Al0.75Ga0.25N/In0.125Al0.875N on GaN(0001) was studied in ML-HSE06+SOC (remark: this method failed a lab check), where its hole barrier from the first layer into the second equals 0.01 eV.

the GaSb–In0.0625Al0.1875Ga0.75Sb heterointerface on a (110) GaAs substrate was studied in ML-HSE06+SOC (remark: this method failed a lab check), where its hole barrier from the first layer into the second equals 0.06 eV.

Within ML-HSE06+SOC, the Zn0.4375Cd0.5625Te–Hg0.5Cd0.5Te heterointerface on a (001) CdTe substrate (remark: this method failed a lab check) is found to have a hole barrier from the first layer into the second of -0.18 eV.

Within ML-HSE06+SOC, the AlAs–Zn0.375Cd0.0625Mg0.5625Se0.8125Te0.1875 heterointerface on a (001) InP substrate (remark: this method failed a lab check) is found to have a hole barrier from the first layer into the second of 0.69 eV.

the GaAs0.875P0.125–Hg0.0625Zn0.9375Se heterointerface on a (110) Ge substrate was studied in ML-HSE06+SOC (remark: this method failed a lab check), where its hole barrier from the first layer into the second equals 0.78 eV.

Within ML-HSE06+SOC, the Hg0.3125Zn0.3125Cd0.375S0.1875Se0.8125–InP heterointerface on a (001) GaAs substrate (remark: this method failed a lab check) is found to have a hole barrier from the first layer into the second of -0.16 eV.

the Zn0.4375Mg0.5625S0.6875Te0.3125–In0.25Al0.5625Ga0.1875P heterointerface on a (001) In0.25Al0.75As substrate was studied in ML-HSE06+SOC (remark: this method failed a lab check), where its hole barrier from the first layer into the second equals -0.27 eV.

Within ML-HSE06+SOC, the AlP0.3125Sb0.6875–Hg0.3125Zn0.6875S heterointerface on a (001) InP substrate (remark: this method failed a lab check) is found to have a hole barrier from the first layer into the second of 1.04 eV.

AlP0.8125Sb0.1875/Al0.5625Ga0.4375As0.6875P0.125Sb0.1875 on In0.3125Al0.25Ga0.4375As(110) was studied in ML-HSE06+SOC (remark: this method failed a lab check), where its hole barrier from the first layer into the second equals -0.29 eV.

the In0.3125Ga0.6875As–AlP heterointerface on a (001) GaP substrate was studied in ML-HSE06+SOC (remark: this method failed a lab check), where its hole barrier from the first layer into the second equals 1.46 eV.

Within ML-HSE06+SOC, the Si0.46875Ge0.53125–ZnS0.375Se0.3125Te0.3125 heterointerface on a (001) Si substrate (remark: this method failed a lab check) is found to have a hole barrier from the first layer into the second of 0.63 eV.

In0.625Ga0.375As0.6875P0.3125/Zn0.6875Cd0.3125S0.125Se0.625Te0.25 on GaAs0.3125Sb0.6875(110) was studied in ML-HSE06+SOC (remark: this method failed a lab check), where its hole barrier from the first layer into the second equals 0.50 eV.